Calculated results with some random noise added

diamond (carbon), Mg_C–Al_C complex by approximate HSE → binding energy (positive if they attract) (Al_C(0) + Mg_C(+1) → Al_C–Mg_C(+1)) 4.14 eV